Machine-learning estimates, not calculations

crystal, method, remark, interfacial work of separation [J m-2]
cubic CsF(100) with a cubic Ir(110) overlayer, ML-estimated r²SCAN+rVV10, this method failed a lab check: work of separation, 0.7
cubic SrMg(100) with an orthorhombic CaAg(111) overlayer, ML-estimated r²SCAN+rVV10, -, 1.27
orthorhombic SrSnO₃(001) with a tetragonal BaSrTi₂O₆(100) [perovskite (110)] overlayer, ML-estimated r²SCAN+rVV10, -, 2.89
P41212 Ti5Si4(101) on F-43m ScAuSn(110), ML-estimated r²SCAN+rVV10, this method failed a lab check: work of separation, 2.63
c-BN(111)B with a cubic HfB₁₂(111) overlayer, ML-estimated r²SCAN+rVV10, this method failed a lab check: work of separation, 4.62
hexagonal Tb(0001) with a trigonal TiSe₂(0001) overlayer, ML-estimated r²SCAN+rVV10, -, 2.57
P63/mmc Lu(0001) on P4/mmm SrNb4O6(001), ML-estimated r²SCAN+rVV10, -, 2.34
orthorhombic Sc₂S₃(001) with an orthorhombic Ca₂Si(011) overlayer, ML-estimated r²SCAN+rVV10, -, 1.73
Pt₃Sn(111) on an Al-terminated AlB₂(0001) substrate, ML-estimated r²SCAN+rVV10, "this method has passed no lab check, and failed one on pairs that react", 3.89
P-43m Cu3TaSe4(110) on R-3c AlF3(11-20), ML-estimated r²SCAN+rVV10, -, 0.4
Ga(010) on an Al-terminated AlB₂(0001) substrate, ML-estimated r²SCAN+rVV10, "this method has passed no lab check, and failed one on pairs that react", 1.75
cubic CoCr₂O₄(110) with a loellingite FeAs₂(101) overlayer, ML-estimated r²SCAN+rVV10, -, 1.33
L12 VIr₃(100) with a bcc Ra(110) overlayer, ML-estimated r²SCAN+rVV10, -, 2.48
Sc(0001) on a Zr-terminated SrZrO₃(101) substrate, ML-estimated r²SCAN+rVV10, this method failed a lab check: a work of adhesion's change between two substrates, 1.95
orthorhombic SrRuO₃(010) with a cubic HoTe(100) overlayer, ML-estimated r²SCAN+rVV10, -, 3.39
SiO₂(001) (P4₁2₁2) with a tetragonal AgYTe₂(001) overlayer, ML-estimated r²SCAN+rVV10, -, 1.56
Cu(001) on HfC(001) (rock salt structure), ML-estimated r²SCAN+rVV10, "this method has passed no lab check, and failed one on pairs that react", 2.49
orthorhombic CaAg(001) with a fcc Cu(100) overlayer, ML-estimated r²SCAN+rVV10, -, 2.22
tetragonal ZnSnAs₂(100) with an antiperovskite Ti₃InN(100) overlayer, ML-estimated r²SCAN+rVV10, this method failed a lab check: work of separation, 2.73
monoclinic HfS₃(001) with an orthorhombic Ag₃Sn(100) overlayer, ML-estimated r²SCAN+rVV10, this method failed a lab check: work of separation, 0.47
hexagonal TiSe(101̄0) with a fluorite-type NiSi₂(111) overlayer, ML-estimated r²SCAN+rVV10, -, 1.11
orthorhombic ScAlO₃(100) with an orthorhombic BaPbO₃(001) overlayer, ML-estimated r²SCAN+rVV10, -, 1.61
Cmcm NiB(110) on I41/amd Zr9S2(101), ML-estimated r²SCAN+rVV10, -, 4.55
orthorhombic YGe₃(001) with a hexagonal YGa₂(101̄1) overlayer, ML-estimated r²SCAN+rVV10, -, 1.87